Surrogate-model predictions

{"compound": "fcc Al(110) grown on tetragonal LaOF(101)", "method": "estimated r2SCAN+rVV10", "remark": "this method failed a lab check: work of separation", "ideal work of separation [J m-2]": 1.04}
{"compound": "B2 TbMg(110) grown on monoclinic MoO2(100)", "method": "estimated r2SCAN+rVV10", "ideal work of separation [J m-2]": 3.38}
{"compound": "orthorhombic TiGe2(010) grown on zinc-blende AlSb(111)B", "method": "estimated r2SCAN+rVV10", "remark": "this method failed a lab check: work of separation", "ideal work of separation [J m-2]": 1.31}
{"compound": "Ta2C(0001)–CuPd(110) interface", "method": "estimated r2SCAN+rVV10", "remark": "this method has passed no lab check, and failed one on pairs that react", "ideal work of separation [J m-2]": 4.95}
{"compound": "R-3c Ti2O3(0001) on I-42d CuPN2(100)", "method": "estimated r2SCAN+rVV10", "remark": "this method failed a lab check: work of separation", "ideal work of separation [J m-2]": 3.39}
{"compound": "mullite-type Bi2Al4O9(001) grown on rhombohedral NaHoS2(10-14)", "method": "estimated r2SCAN+rVV10", "ideal work of separation [J m-2]": 0.59}
{"compound": "MgSiN2(100)–Pd(001) interface", "method": "estimated r2SCAN+rVV10", "remark": "this method failed its lab check", "ideal work of separation [J m-2]": 2.44}
{"compound": "WC-type ZrTe(10-11) grown on hexagonal TiSe(10-10)", "method": "estimated r2SCAN+rVV10", "ideal work of separation [J m-2]": 1.43}
{"compound": "orthorhombic YGe(010) grown on cubic TiN(100)", "method": "estimated r2SCAN+rVV10", "ideal work of separation [J m-2]": 1.39}
{"compound": "hexagonal ScTe(10-10) grown on tetragonal YB4(100)", "method": "estimated r2SCAN+rVV10", "ideal work of separation [J m-2]": 1.06}
{"compound": "Fm-3m Al(100) on Pnma PdGe(011)", "method": "estimated r2SCAN+rVV10", "ideal work of separation [J m-2]": 1.99}
{"compound": "defect chalcopyrite ZnIn2Se4(100) grown on orthorhombic CaNb2O4(100)", "method": "estimated r2SCAN+rVV10", "ideal work of separation [J m-2]": 1.26}
{"compound": "Fm-3m GdSb(100) on Fm-3m MgO(100)", "method": "estimated r2SCAN+rVV10", "remark": "this method failed a lab check: work of separation", "ideal work of separation [J m-2]": 0.74}
{"compound": "Pm-3m LaPd3(100) on F-43m TiPtGe(100)", "method": "estimated r2SCAN+rVV10", "remark": "this method failed a lab check: work of separation", "ideal work of separation [J m-2]": 3.07}
{"compound": "P41212 Ti5Si4(100) on Cmmm Ta5B6(010)", "method": "estimated r2SCAN+rVV10", "ideal work of separation [J m-2]": 4.57}
{"compound": "cubic CoAl(110) grown on C15 YPt2(111)", "method": "estimated r2SCAN+rVV10", "ideal work of separation [J m-2]": 3.42}
{"compound": "cubic TmAu(100) grown on hexagonal SrPd5(10-10)", "method": "estimated r2SCAN+rVV10", "ideal work of separation [J m-2]": 4.2}
{"compound": "cubic DyH2(111) grown on monoclinic Ir4Si5(10-1)", "method": "estimated r2SCAN+rVV10", "ideal work of separation [J m-2]": 2.51}
{"compound": "delafossite PtCoO2(0001) grown on cubic Ca3BiN(100)", "method": "estimated r2SCAN+rVV10", "remark": "this method failed a lab check: work of separation", "ideal work of separation [J m-2]": 2.93}
{"compound": "Fm-3m LiBr(100) on I4/mmm Ba2ZrS4(001)", "method": "estimated r2SCAN+rVV10", "ideal work of separation [J m-2]": 0.37}
{"compound": "P63/mmc Hf2S(0001) on Fm-3m Na2O(111)", "method": "estimated r2SCAN+rVV10", "remark": "this method failed a lab check: work of separation", "ideal work of separation [J m-2]": 0.62}
{"compound": "fcc Au(110) grown on α-Pt2Si(101)", "method": "estimated r2SCAN+rVV10", "ideal work of separation [J m-2]": 2.4}
{"compound": "hexagonal Zr(10-11) grown on C49 ZrSi2(010)", "method": "estimated r2SCAN+rVV10", "ideal work of separation [J m-2]": 4.52}
{"compound": "Im-3m Fe(100) on P63/mmc Pt2B(10-10)", "method": "estimated r2SCAN+rVV10", "ideal work of separation [J m-2]": 4.18}